Rb₃Bi₇O₉Te₃ in P6₃
functional: ML-DFT (r2SCAN)
crystallographic density Dx: 6.1 g cm⁻³

Sr₂YbLa₃O₉ in Pmm2
functional: ML-DFT (r2SCAN)
crystallographic density Dx: 6.4 g cm⁻³

Rb₂CeYS₄ in P2/m
functional: ML-r2SCAN+rVV10
crystallographic density Dx: 3.9 g cm⁻³

Zr3TaB2Se6 in Pm-3n
functional: ML-r2SCAN+rVV10
crystallographic density Dx: 7.0 g cm⁻³

Li₂FeCr₃O₈ in C2/m
functional: ML-DFT (r2SCAN)
crystallographic density Dx: 4.3 g cm⁻³

PtIn3Al8Sb12 in P1
functional: ML-r2SCAN+rVV10
crystallographic density Dx: 5.1 g cm⁻³

Ba₆In₂NF in Fm-3m
functional: ML-DFT (r2SCAN)
crystallographic density Dx: 5.1 g cm⁻³

YRu₂Au₃ in P-6m2
functional: ML-DFT (r2SCAN)
crystallographic density Dx: 13 g cm⁻³